# Machine-learning estimates for real and hypothetical materials

With ML-HSE, we obtain for a-Si0.89Y0.11O1.21N0.49 (remark: a learned potential made the glass) an estimated band gap Eg including band-tail states of 4.62 eV.
With ML-HSE, we obtain for amorphous Si88Y12 oxide (remark: a learned potential made the glass) an estimated band gap Eg including band-tail states of 6.11 eV.
With ML-HSE, we obtain for amorphous Ge33S39Sb28 (remark: a learned potential made the glass) an estimated gap without tail states of 1.65 eV.
Calculations on a-S48Ge34As18 with ML-r2SCAN+D3 (remark: a learned potential made the glass) yield an estimated gap without tail states of 1.74 eV.
With ML-r²SCAN, we obtain for amorphous Si40Sc35Ta25 oxide (remark: a learned potential made the glass) an estimated band gap Eg including band-tail states of 4.01 eV.
With ML-HSE, we obtain for a-Te52Ge30S18 (remark: a learned potential made the glass) an estimated gap without tail states of 1.46 eV.
With ML-r2SCAN+D3, we obtain for a-S39Si32Ga13Te10Sb6 (remark: a learned potential made the glass) an estimated gap without tail states of 1.72 eV.
With ML-r2SCAN+D3, we obtain for a-S66Ge23Ga11 (remark: a learned potential made the glass) an estimated gap without tail states of 2.19 eV.
With ML-r2SCAN+D3, we obtain for amorphous Ge31Sb13Te56 (remark: a learned potential made the glass) an estimated gap without tail states of 0.94 eV.
With ML-r2SCAN+D3, we obtain for amorphous S25Ga19Sb5Se20Te31 (remark: a learned potential made the glass) an estimated gap without tail states of 1.09 eV.
Calculations on a-La2O3-SiO2 (molar ratio 36.1:63.9) with ML-HSE (remark: a learned potential made the glass) yield an estimated band gap Eg including band-tail states of 5.66 eV.
Calculations on a-Ge50S30Ga12Sb8 with ML-r2SCAN+D3 (remark: a learned potential made the glass) yield an estimated gap without tail states of 1.37 eV.
With ML-HSE, we obtain for a-Te50As25Ge17Se8 (remark: a learned potential made the glass) an estimated gap without tail states of 1.43 eV.
Calculations on a-S59Te22Sb19 with ML-HSE (remark: a learned potential made the glass) yield an estimated gap without tail states of 1.72 eV.
With ML-r²SCAN, we obtain for a-Si0.78Ta0.17Sc0.03Sr0.02O1.42N0.42 (remark: a learned potential made the glass) an estimated band gap Eg including band-tail states of 2.68 eV.
Calculations on amorphous Te13Ga7Ge4Se76 with ML-HSE (remark: a learned potential made the glass) yield an estimated gap without tail states of 1.78 eV.
With ML-r²SCAN, we obtain for amorphous Sb81Al15Sr4 oxynitride with 17% N (remark: a learned potential made the glass) an estimated band gap Eg including band-tail states of 2.28 eV.
Calculations on a-Te44Sb19Si19Ge18 with ML-HSE (remark: a learned potential made the glass) yield an estimated gap without tail states of 1.37 eV.
With ML-HSE, we obtain for a-S51Ga31Se18 (remark: a learned potential made the glass) an estimated gap without tail states of 2.54 eV.
With ML-r2SCAN+D3, we obtain for a-Te53Ge42Sb5 (remark: a learned potential made the glass) an estimated gap without tail states of 0.94 eV.
With ML-HSE, we obtain for a-La0.79Si0.21O1.09N0.34 (remark: a learned potential made the glass) an estimated band gap Eg including band-tail states of 3.69 eV.
With ML-HSE, we obtain for amorphous Si58Sr36Ti6 oxide (remark: a learned potential made the glass) an estimated band gap Eg including band-tail states of 4.77 eV.
With ML-r²SCAN, we obtain for amorphous S58Al36Ti6 oxynitride with 24% N (remark: a learned potential made the glass) an estimated band gap Eg including band-tail states of 2.27 eV.
Calculations on a-Ge40Se32Te18Sb10 with ML-r2SCAN+D3 (remark: a learned potential made the glass) yield an estimated gap without tail states of 1.18 eV.
With ML-HSE, we obtain for a-Si0.88Al0.12O1.14N0.54 (remark: a learned potential made the glass) an estimated band gap Eg including band-tail states of 4.82 eV.
With ML-HSE, we obtain for a-Ge0.85La0.1Sr0.05O1.34N0.38 (remark: a learned potential made the glass) an estimated band gap Eg including band-tail states of 3.76 eV.
Calculations on a-Si0.55Mg0.31Ta0.14O1.63N0.09 with ML-HSE (remark: a learned potential made the glass) yield an estimated band gap Eg including band-tail states of 4.74 eV.
With ML-HSE, we obtain for amorphous Ge15Si17Te42Se26 (remark: a learned potential made the glass) an estimated gap without tail states of 1.70 eV.
Calculations on a-Si0.81Sc0.1Al0.09O1.25N0.44 with ML-r²SCAN (remark: a learned potential made the glass) yield an estimated band gap Eg including band-tail states of 3.32 eV.
With ML-HSE, we obtain for amorphous La2O3-doped Al2O3 (14 mol% La2O3) (remark: a learned potential made the glass) an estimated band gap Eg including band-tail states of 5.30 eV.
With ML-r2SCAN+D3, we obtain for a-Te84Se16 (remark: a learned potential made the glass) an estimated gap without tail states of 0.85 eV.
With ML-r²SCAN, we obtain for a-Si0.68Al0.18La0.14O0.94N0.6 (remark: a learned potential made the glass) an estimated band gap Eg including band-tail states of 3.24 eV.